# Surrogate-model predictions for possibly hypothetical materials (not calculations)

formula; space group; functional; result
C14H15N3OS; P21; ML-r2SCAN+rVV10; formation energy per atom -0.1 eV/atom
Au5Sr7; C2/m; ML-r2SCAN+rVV10, from the Fermi surface; ⟨ħω_p⟩ 2.5 eV